Surrogate-model predictions

According to estimated r2SCAN+rVV10, δ-TaNi3 (010) deposited on tetragonal BaTiO3 (210) (remark: this method failed a lab check: work of separation) has an interfacial work of separation of 2.62 J/m2.